ML-r²SCAN+rVV10 predicts that a-Sb–Te–Se (12 at.% Sb, 50 at.% Te and 38 at.% Se) (remark: a learned potential made the glass) has an E_form of 0.04 eV/atom. ML-r²SCAN+rVV10 with HSE06 band edges gives cubic BaSnO3(100) with a hexagonal GaN(0001)A overlayer an E_v(film) - E_v(substrate) of 0.84 eV. ML-r2SCAN meta-GGA predicts that Os3Fe3Zn2Gd4 (space group P-1, No. 2) has an estimated energy band gap of 0.00 eV. ML-r²SCAN+rVV10 gives Pd(001) deposited on Ti2N(110) (anti-rutile type) (remark: this method failed a lab check) a work of separation of 4.47 J/m^2. ML-HSE06 hybrid DFT predicts that Zn2OSe (space group Pmmn, No. 59) has an optical dielectric constant of 5.99. ML-r²SCAN+rVV10 gives the (110) surface of PbZrSiO5 (space group C2/c) a γ_surf of 0.96 J/m^2. ML-r²SCAN+U gives RbPbBiF6 (space group Cm) an enthalpy of formation of -2.70 eV/atom. ML-r²SCAN+rVV10 with HSE06 band edges predicts that Cu(111) on ThO2(110) (fluorite structure) has a barrier height Φ_Bn of 3.35 eV. ML-r2SCAN meta-GGA predicts that Os6Ni45Mo4Y (space group P-6m2, No. 187) has a bulk modulus B_0 of 237 GPa. ML-r²SCAN+rVV10 gives a-InSiAlSnOx (In:Si:Al:Sn = 30:28:23:19) (remark: a learned potential made the glass) a mass per unit volume of 4.75 g/cm3. ML-r2SCAN meta-GGA predicts that W4LuNa5O16 (space group C2, No. 5) has an electron effective mass m* of 6.6 m_e. ML-HSE06 hybrid DFT predicts that Rh2Ni2Co3GdO12 (space group Pn-3, No. 201) has an estimated energy band gap of 0.06 eV. ML-r²SCAN with HSE06 band edges gives nitrogen-site silicon in LiPN2 (space group I-42d, No. 122) (remark: further charges may be stable) a transition level ε(0/+) measured from the VBM of 2.31 eV. ML-r2SCAN meta-GGA predicts that ScBi on amorphous Al2O3 (remark: a learned potential made the glass; this method failed a lab check) has an eWF of 3.51 eV. ML-r²SCAN+rVV10 gives Rb2Hg3Hf2S8 (space group P-1) an estimated energy band gap of 2.07 eV. ML-r2SCAN meta-GGA predicts that Ti3Y2Nd2O12 (space group P1, No. 1) has an average linear thermal expansion coefficient at room temperature of 8.9 ×10⁻⁶ K⁻¹.